Properties predicted by machine learning for known or invented materials.

crystal	symmetry	case	theory	remark	result
ordered Hf0.875Zr0.125O2	P-1, #2	tantalum atom occupying a hafnium lattice site (TaHf)	ML-DD-RSH-CAM	further charges may be stable	acceptor ionization energy (0/−1) 5.73 eV
Co3Ru gate electrode on a-ZrO2	-	-	ML-r2SCAN	a learned potential made the glass	unrelaxed W_sep 2.03 J m⁻²
Ru7As3	P63mc, #186	(10-10) face	ML-r2SCAN	-	γ_surf 1.66 J m⁻²
AlGaAs (12.5% Al)–GaAs heterointerface, (001) orientation, at the in-plane lattice constant of ZnSe	-	-	ML-HSE06+SOC	this method failed a lab check	valence band step from GaAs to Al0.125Ga0.875As -0.08 eV
Ba2ZnGaN	P21/m, #11	-	ML-r2SCAN+rVV10	-	shear modulus 12.6 GPa
KIn2VTe4	Ama2	neutral In vacancy, In-rich	ML-r2SCAN	-	ΔEf 0.94 eV
zinc metaarsenite (ZnAs2O4)	P21/c, #14	lithium atom occupying a zinc lattice site (LiZn)	ML-DD-RSH-CAM	further charges may be stable	acceptor ionization energy (0/−1) 1.69 eV
TiSi (210) (FeB type) with a Cu (001) overlayer	-	-	ML-r2SCAN+rVV10	this method failed a lab check	separation work 3.04 J m⁻²
Sr2BiGdTe5	P212121, #19	-	ML-r2SCAN+rVV10	-	formation energy per atom -1.43 eV atom⁻¹
Ni8Si2B	C2/m	-	ML-r2SCAN	-	plasma frequency ωp 3.80 eV
Be10Cd2Hg3Te15	P-1	-	ML-HSE06	-	predicted band gap 2.15 eV
bilayer PdO3	-	-	ML-r2SCAN+rVV10	this method failed a lab check	work of adhesion (Wad) 0.408 J m⁻²
amorphous Si43Al23Sc23Y11 oxynitride with 30% N	-	-	an ML model of a learned potential	-	specific mass 3.32 g/cm³
Ba3Al4In2O12	P-1	-	ML-r2SCAN	-	direction-averaged coefficient of linear thermal expansion (CLTE) at room temperature 6.7 ppm/K
KNa2CrO4	I222, #23	-	ML-HSE06	-	ε∞ 2.70
glassy Y0.27Al0.27Si0.27La0.19Ox	-	-	ML-r2SCAN+rVV10	a learned potential made the glass	elastic modulus (E) 96 GPa
Rh20Au2GaB6	Fm-3m, #225	(311) face	ML-RPBE	-	OH adsorption energy using the revised PBE functional of Hammer, Hansen and Nørskov -0.09 eV
NaZnAl2N3	Pbam	(110) surface	ML-r2SCAN+rVV10	-	ionisation energy 3.61 eV
La3AuPt2Sn3	P-62m, #189	-	ML-r2SCAN	-	formation energy per atom -1.06 eV atom⁻¹
Os2TaIn	Fm-3m, #225	-	ML-r2SCAN+rVV10	-	predicted band gap 0.00 eV
TiW3Si2	C2/c, #15	-	ML-r2SCAN	-	predicted band gap 0.00 eV
monochlorosilane (SiH3Cl)	Cmc21, #36	-	ML-r2SCAN+rVV10	-	hole effective mass mh* 2.26 m_e
Fm-3m ZrO2 (111) contacted by R-3m Bi (01-12)	-	-	ML-r2SCAN+rVV10 with HSE06 band edges	this method failed a lab check	Schottky barrier to the conduction band 1.21 eV
ScCo on 3C-SiC (110)	-	-	ML-r2SCAN	-	specific interface energy γi 1.54 J m⁻²
Ba3VC3	Cmcm, #63	(010) face	ML-r2SCAN	-	ionisation energy 1.92 eV
amorphous SiO2/HfO2 with an oxide layer of 75% Y and 25% Mo	-	-	ML-r2SCAN	a learned potential made the glass; this method failed a lab check; the HfO2 is largely crystalline	threshold-voltage change (ΔVTH) -0.318 V
Ca2AsF	Fd-3m, #227	(100) face, from the bulk band edges	ML-r2SCAN	-	ionisation energy 3.51 eV
BaSrYNbO6	P42/n, #86	(001) face, from the bulk band edges	ML-HSE06	-	ionisation energy 5.65 eV
largely disordered Al3Ru gate electrode on a-Al2O3	-	-	ML-r2SCAN	a learned potential made the glass	unrelaxed W_sep 2.16 J m⁻²
GaTe monolayer/Fe (100) interface	-	-	ML-r2SCAN+rVV10	-	unrelaxed work of adhesion 1.55 J m⁻²
TaZnGa2	I-4m2, #119	-	ML-r2SCAN	-	formation energy per atom -0.17 eV atom⁻¹
Zr8Nb7PdC16	P-1, #2	(010) face	an ML model of the study of adsorption in HSE06 (starting from r2SCAN's structures)	-	adsorption energy E_ads of H at the HSE06 level -0.44 eV